These calculated values have been blurred a little, so none is exact

approximate HSE06 run on monoclinic HfO2 (P21/c), first-neighbour pair formed by N at a site normally held by O and one Sc atom in place of a host Hf atom finished: binding energy (positive if they attract) (N_O(-1) + Sc_Hf(-1) → N_O–Sc_Hf(-2)) = -0.21 eV